# Surrogate-model predictions for materials that may not exist

intermetallic Na<sub>2</sub>CaMgBi<sub>2</sub> (P-4m2), T/K = 300 by ML-r2SCAN+rVV10 => k<sub>L</sub> (no isotope scattering) 1.82 W m-1 K-1
La0.5Y0.5ScO3/Ba0.5Sr0.5Zr0.25Ti0.75O3 on KTa0.5Nb0.5O3(001) by an ML model of a dielectric-dependent hybrid with spin–orbit coupling (remark: this method failed a lab check) => ΔE<sub>c</sub> (Ba<sub>0.5</sub>Sr<sub>0.5</sub>Zr<sub>0.25</sub>Ti<sub>0.75</sub>O<sub>3</sub> relative to La<sub>0.5</sub>Y<sub>0.5</sub>ScO<sub>3</sub>) -2.73 eV